- a-Al₀.₃₉In₀.₂₆Sn₀.₂₃Te₀.₁₂O₁.₆₇₅: ML-r2SCAN+rVV10 (remark: a learned potential made the glass) Young's modulus (Y) 117 GPa
- a-Ga₀.₉₇Ge₀.₀₃O₁.₅₂: ML-r2SCAN+rVV10 (remark: a learned potential made the glass) Young's modulus (Y) 116 GPa